Learned estimates of DFT results for known or invented materials (not simulated directly).

formula; space group; method; remark; IP [eV]
Nd₃Y₃Cu₂Si₄O₁₉(1 0 1) surface; #62; ML-DFT-r2SCAN; 4f levels left out; 5.4
C₈H₆Br₄(0 1 0) surface; #2; ML-r²SCAN+rVV10; -; 6.0
LaMgZnNbN₄(1 0 1) surface; #4; ML-r²SCAN+rVV10; -; 3.7
ordered Mg₀.₅Hg₀.₅P₄(1 0 1) surface; #140; ML-DFT-r2SCAN; -; 5.0